Estimated by a model fitted to DFT

{"formula": "SrO2(001)/cubic C(111) junction", "xc": "ML-estimated r2SCAN+rVV10", "W_sep [J m⁻²]": 0.7}
{"formula": "tetragonal MoO2(001)/bcc W(100) junction", "xc": "ML-estimated r2SCAN+rVV10", "W_sep [J m⁻²]": 4.1}
{"formula": "Pd4S(110)/VTc(111) junction", "xc": "ML-estimated r2SCAN+rVV10", "W_sep [J m⁻²]": 4.5}
{"formula": "CuZn(110) on N-ended Ta2N(11−21) (ε-Fe2N structure)", "xc": "ML-estimated r2SCAN+rVV10", "remark": "this method has passed no lab check, and failed one on pairs that react", "W_sep [J m⁻²]": 2}
{"formula": "Nb(110) coating on Ni2B(112)", "xc": "ML-estimated r2SCAN+rVV10", "remark": "this method has passed no lab check, and failed one on pairs that react", "W_sep [J m⁻²]": 4.7}
{"formula": "P63/m Sr3GaN3(0001) on Fm-3m BaF2(111)", "xc": "ML-estimated r2SCAN+rVV10", "W_sep [J m⁻²]": 0.9}
{"formula": "Cu(111) on LaInO3(010) (orthorhombic perovskite structure)", "xc": "ML-estimated r2SCAN+rVV10", "remark": "this method failed a lab check: a work of adhesion's change between two substrates", "W_sep [J m⁻²]": 2}
{"formula": "P63/mmc Ti2GaN(10-10) on Fddd BaAu2P4(001)", "xc": "ML-estimated r2SCAN+rVV10", "remark": "this method failed a lab check: work of separation", "W_sep [J m⁻²]": 1.8}
{"formula": "Pnma TiSi(210) on P2/c InTaO4(010)", "xc": "ML-estimated r2SCAN+rVV10", "remark": "this method failed a lab check: work of separation", "W_sep [J m⁻²]": 1.8}
{"formula": "Ti(0001)/TiGe2(001) junction", "xc": "ML-estimated r2SCAN+rVV10", "W_sep [J m⁻²]": 4.4}
{"formula": "LaCd(110)/NbSi2(10-10) junction", "xc": "ML-estimated r2SCAN+rVV10", "W_sep [J m⁻²]": 2.8}
{"formula": "P6/mmm MgB2(10-11) on Pm-3m TiRe(100)", "xc": "ML-estimated r2SCAN+rVV10", "W_sep [J m⁻²]": 4.3}
{"formula": "NdTe(100)/SrPd5(10-10) junction", "xc": "ML-estimated r2SCAN+rVV10", "W_sep [J m⁻²]": 2.6}
{"formula": "NbIr(110)/BAs(110) junction", "xc": "ML-estimated r2SCAN+rVV10", "remark": "this method failed a lab check: work of separation", "W_sep [J m⁻²]": 3.3}
{"formula": "Al5C3N(0001)/RbPrSe2(0001) junction", "xc": "ML-estimated r2SCAN+rVV10", "W_sep [J m⁻²]": 0.3}
{"formula": "Ti3SiC2(0001)/MoSi2(101) junction", "xc": "ML-estimated r2SCAN+rVV10", "W_sep [J m⁻²]": 4.3}
{"formula": "TaRu(110)/SrPd5(0001) junction", "xc": "ML-estimated r2SCAN+rVV10", "W_sep [J m⁻²]": 4.9}
{"formula": "Fm-3m KCl(110) on Cmcm BaZnOS(110)", "xc": "ML-estimated r2SCAN+rVV10", "W_sep [J m⁻²]": 0.7}
{"formula": "CsH(100)/HfPdSn(100) junction", "xc": "ML-estimated r2SCAN+rVV10", "W_sep [J m⁻²]": 1.2}
{"formula": "I4/mmm Y2BiO2(001) on Cmcm TiSi2(010)", "xc": "ML-estimated r2SCAN+rVV10", "W_sep [J m⁻²]": 2.6}
{"formula": "P-4m2 CdZnTe2(100) [zincblende (110)] on Fm-3m KBr(100)", "xc": "ML-estimated r2SCAN+rVV10", "W_sep [J m⁻²]": 0.2}
{"formula": "P63/mmc Ti3AlC2(0001) on Pnnm InS(101)", "xc": "ML-estimated r2SCAN+rVV10", "remark": "this method failed a lab check: work of separation", "W_sep [J m⁻²]": 3.5}
{"formula": "hexagonal BN(0001)/BiCuS2(001) junction", "xc": "ML-estimated r2SCAN+rVV10", "W_sep [J m⁻²]": 0.3}
{"formula": "Na(110) on YAlO3(100) (orthorhombic perovskite structure)", "xc": "ML-estimated r2SCAN+rVV10", "remark": "this method failed a lab check: a work of adhesion's change between two substrates", "W_sep [J m⁻²]": 0.7}